Approximate values from a learned model for materials that may not exist (not first-principles results).

| crystal | symmetry | system | method | result |
|---|---|---|---|---|
| MgBeCdS3 | Pcca | at 300 K | ML-DFT-r2SCAN | monoisotopic lattice thermal conductivity 5.5 W/m-K |
| spinel Lu2MgS4 | - | temperature: 300 | ML-r2SCAN+rVV10 | average LTC at room temperature excluding isotope scattering, from r2SCAN Boltzmann transport calculations 8.9 W/m-K |
| Sr3Ca3Cu5Ni5O16 | P1 | 300 K | ML-r2SCAN+U | monoisotopic lattice thermal conductivity 3.00 W/m-K |
| Ba2Si3O6(MoO3)2 | P213 | temperature: 300 | ML-DFT-r2SCAN | average LTC at room temperature excluding isotope scattering, from r2SCAN Boltzmann transport calculations 1.75 W/m-K |
| Ba2Ge3O8 | C2/m | 300 K | ML-DFT-r2SCAN | monoisotopic lattice thermal conductivity 3.4 W/m-K |
| Cu2MnSnSe2S2 | C2 | 300 K | ML-DFT-r2SCAN | monoisotopic lattice thermal conductivity 4.9 W/m-K |
| BaGeAs2 | I-42d | temperature: 300 | ML-r2SCAN+rVV10 | average LTC at room temperature excluding isotope scattering, from r2SCAN Boltzmann transport calculations 0.84 W/m-K |
| SrLi2Mn2N3O3 | C2/m | 300 K | ML-r2SCAN+U | monoisotopic lattice thermal conductivity 4.5 W/m-K |